CuZn(110) deposited on LiCl(110) was studied in ML-r2SCAN+rVV10 with HSE06 band edges, where its electron barrier equals 4.1 eV.